magnesium aluminate (111) [Fd-3m]/tin dioxide (100) [P42/mnm] / ML-r2SCAN+rVV10 (remark: this method failed a lab check) / W_sep 1.7 J/m²